These calculated values have been blurred a little, so none is exact.

The approximate DFT-HSE06 complex binding energy for n-type limit, E_F = E_c (> 0 is attractive) for Ga on Si's site next to interstitial O in 4H-SiC (P63mc) is -0.97 eV.
The table lists the approximate DFT-HSE06 complex binding energy for (Hf_{Zr}-Ti_{Zr}) (q = 0) formed from Hf_{Zr} (q = 0) + Ti_{Zr} (q = 0) (> 0 is attractive) for the (Ti_{Zr}–Hf_{Zr}) defect complex in monoclinic ZrO2 as about 0.4 eV.
The value we adopt for the approximate PBE0 complex binding energy for (Ca_{Ga}-Cl_{O}) (q = +1) formed from Ca_{Ga} (q = 0) + Cl_{O} (q = +1) (> 0 is attractive) of the (Cl_{O}–Ca_{Ga}) defect complex in β-Ga2O3 is about 0.11 eV.
Modelling the (H_{i}–Si_{Al}) defect complex in theta-Al2O3 with approximate DFT-HSE06, one finds that the complex binding energy for E_F = E_v + E_g/2 (> 0 is attractive) is -0.32 eV.
For Si on As's site next to interstitial H in cubic BAs (F-43m), the complex binding energy for p-type limit, E_F = E_v (> 0 is attractive) at the approximate DFT-HSE06 level of theory is 1.19 eV.
As for the (Nb_{Ti}–Ga_{Ti}) defect complex in rutile TiO2 (remark: sensitive to the host's soft mode), the complex binding energy for (Ga_{Ti}-Nb_{Ti}) (q = +1) formed from Ga_{Ti} (q = 0) + Nb_{Ti} (q = +1) (> 0 is attractive) with approximate DFT-HSE06 comes out at 0.4 eV.
If you need the complex binding energy for (C_{i}-O_{i}) (q = -2) formed from C_{i} (q = 0) + O_{i} (q = -2) (> 0 is attractive) for the (O_{i}–C_{i}) defect complex in 4H-SiC, approximate DFT-r2SCAN gives 1.44 eV.
For the complex binding energy for p-type limit, E_F = E_v (> 0 is attractive) of S on Ge's site next to Sb on Ge's site in diamond-cubic Ge (Fd-3m), approximate DFT-HSE06 yields about 0.2 eV.
Next is the (Ti_{In}–N_{O}) defect complex in bixbyite In2O3 (Ia-3), where approximate PBE0 puts the complex binding energy for (N_{O}-Ti_{In}) (q = 0) formed from N_{O} (q = -1) + Ti_{In} (q = +1) (> 0 is attractive) at about 0.35 eV.
For a system consisting of the (Bi_{Si}–B_{Si}) defect complex in Si, the approximate DFT-HSE06 complex binding energy for p-type limit, E_F = E_v (> 0 is attractive) is 0.84 eV.
The short answer is that the approximate PBE0 complex binding energy for (Ga_{Al}-V_{Al}) (q = -3) formed from Ga_{Al} (q = 0) + V_{Al} (q = -3) (> 0 is attractive) for the (V_{Al}–Ga_{Al}) defect complex in AlN (remark: Ga_Al–v_Al can rearrange into a lower defect; v_Al can rearrange into a lower defect) is about 0.21 eV.
Estimated complex binding energy for n-type limit, E_F = E_c (> 0 is attractive) for the (Se_{As}–As_{Ga}) defect complex in GaAs (approximate DFT-HSE06): about 0.11 eV.
In approximate DFT-HSE06, the complex binding energy for n-type limit, E_F = E_c (> 0 is attractive) associated with the (Si_{Hf}–Mg_{Hf}) defect complex in orthorhombic HfO2 (Pca21) (remark: some electrons of Mg_Hf–Si_Hf(-4) may be the host's own; Mg_Hf–Si_Hf(-4) may not be converged) is about 0.01 eV.
Going by approximate DFT-r2SCAN, the complex binding energy for (H_{i}-H_{i}) (q = +2) formed from H_{i} (q = +1) + H_{i} (q = +1) (> 0 is attractive) for interstitial H next to interstitial H in anatase TiO2 (I41/amd) should be -0.2 eV.
Property: complex binding energy for (Y_{Zr}-V_{O}) (q = +1) formed from Y_{Zr} (q = -1) + V_{O} (q = +2) (> 0 is attractive); system: the (V_{O}–Y_{Zr}) defect complex in monoclinic ordered Hf0.5Zr0.5O2 (Pc, ordered alloy); approximate DFT-HSE06 value: 0.6 eV.
Going by approximate DFT-HSE06, the complex binding energy for E_F = E_v + E_g/2 (> 0 is attractive) for the (Li_{i}–N_{O}) defect complex in quartz (SiO2) (P3221) should be 1.8 eV.
Next is Sr on Zr's site next to Ti on Zr's site in monoclinic ZrO2 (P21/c), where approximate DFT-r2SCAN puts the complex binding energy for (Sr_{Zr}-Ti_{Zr}) (q = -3) formed from Sr_{Zr} (q = -2) + Ti_{Zr} (q = -1) (> 0 is attractive) at -0.13 eV.
